Estimated by a model fitted to DFT

Formula & Space group & System & Theory & Result \\
\hline
HfO2 & #29 & Cd–vacancy pair moving on the Hf sublattice, polar orthorhombic, q=-6 & ML-estimated r²SCAN & migration barrier 2.34 eV \\
wurtzite GaN & #186 & C-F pair (C_N–F_i) & ML-predicted HSE06 & binding energy (positive if they attract) (C_N(+1) + F_i(+1) → C_N–F_i(+2)) 2.68 eV \\